Approximate values: calculated results with some random noise added.

The approximate HSE06 value of the energy of segregation to the interface from within Al0.25Ga0.75As for carbon substituted for arsenic at the interface of Al0.25Ga0.75As grown on GaAs(001) (1.56×10¹⁴/cm²) is about 0.08 eV.
For In replacing Ge or Si at the interface between Ge and the Si(001) substrate (0.84×10¹⁴/cm²), the energy change on moving the impurity from bulk germanium to the interface at the approximate r2SCAN level of theory is about 0.0 eV.
The entry for Sn in place of Al or Ga at the interface of Al0.5Ga0.5As on GaAs(001) (1.56×10¹⁴ per cm²) records the approximate HSE06 energy of segregation to the interface from within Al0.5Ga0.5As as about 0.1 eV.
For a system consisting of C in place of As at the interface of Al0.25Ga0.75As on GaAs(001) (1.56×10¹⁴ per cm²), the approximate r2SCAN energy of segregation to the interface from within Al0.25Ga0.75As is 0.0 eV.
